Estimates for ideal, clean interfaces

crystal; functional; remark; work of interfacial separation [J m⁻²]
PdHg(110) [P4/mmm] on top of CuAl2(110) [I4/mcm]; estimated r²SCAN+rVV10; -; 2.52
Ba3P2O8(0001) [R-3m] on top of Nb2O5(100) [C2/c]; estimated r²SCAN+rVV10; -; 0.42
BaSe(100) [Fm-3m] on top of PrBr3(11-20) [P6_3/m]; estimated r²SCAN+rVV10; -; 0.21
Y4C5(010) [Pbam] on top of Co(0001) [P6_3/mmc]; estimated r²SCAN+rVV10; -; 3.21
Pnma Co2Si(100) on Pnma NiGe(011); estimated r²SCAN+rVV10; -; 3.59
Ti3SiC2(0001) [P6_3/mmc] on top of BaH2(001) [Pnma]; estimated r²SCAN+rVV10; this method failed a lab check: work of separation; 1.84
TlInS2(0001) [P6_3/mmc] on top of SnS(100) [Pnma]; estimated r²SCAN+rVV10; -; 0.26
Cu(100) [Fm-3m] on top of AgI(100) [F-43m]; estimated r²SCAN+rVV10; this method failed a lab check: work of separation; 1.01